Estimates, from a fitted model

ML-estimated band gap [eV]:
Ba2C(NCl)2 [C2/m, #12], 4.8
Cd0.2Al0.8Sb0.88S0.12, 1.4
Y0.2In0.8Cu3Te3, 0.8
RbSrCeO3, 3.2
Cs9Bi13S24, 1.3
Ga1.5B3.5H4N2, 4.5
ErSiS, 0.8
Na0.9K0.1AsSe2, 1.9
NaInZrS4, 2.2
Te0.88Se0.12, 0.50
YCu0.3Ni0.7OTe, 0.72
Fe2S0.18O2.82, 1.4
YbAs0.1H4N1.9, 1.7
TbZnSbO, 1.1
TlPb0.25Ba0.75I3, 2.5
DyCd2AgTe4 [I-42m, #121], 1.1